Predictions of a model fitted to DFT for real and hypothetical materials (not first-principles results):

amorphous Si-La-O-N (cation ratio Si:La = 67:33, N/(N+O) = 0.6)
functional: ML-r2SCAN+rVV10
remark: a learned potential made the glass
density: 4.4 g/cm³

aluminum vanadate (I-4, #82), point defect P_O
functional: ML-HSE06 hybrid DFT
remark: further charges may be stable
transition level above valence band (+1/0): 2.7 eV